Properties predicted by machine learning for materials that may not exist

LaWN$_{3}$ in P2$_{1}$/c, neutral point defect V$_{N}$, N-rich conditions
functional: ML-r²SCAN
formation energy E$_{f}$: 2.11 eV